Q: What does ML-r2SCANh give for AcInO$_{3}$ (P-62m) (remark: without LO-TO splitting)?
A: The highest optical phonon frequency at Γ is 602 cm⁻¹.

Task: estimate the ML-r²SCAN result for NaScP$_{2}$O$_{7}$ (P2$_{1}$/c) (remark: without LO-TO splitting).
Answer: highest optical phonon frequency at Γ 1246 cm⁻¹

Q: What does ML-r2SCAN+rVV10 give for MgBe$_{3}$Te$_{4}$ (P-43m) (remark: without LO-TO splitting)?
A: The highest optical phonon frequency at Γ is 481 cm⁻¹.

Task: estimate the ML-r2SCAN+U result for SnGeMoO$_{6}$ (C2/c) (remark: without LO-TO splitting).
Answer: highest optical phonon frequency at Γ 762 cm⁻¹